# Surrogate-model predictions for materials that may not exist (not simulated directly)

[ML-DFT (r2SCAN)] Zr3Li4Si4 (space group Immm): interband part of Im ε(ω) at a photon energy of 1.5 eV = 19.0
[ML-DFT (r2SCAN)] Sr2CoPtN (space group P4/mmm): interband part of Im ε(ω) at a photon energy of 1.5 eV = 15.2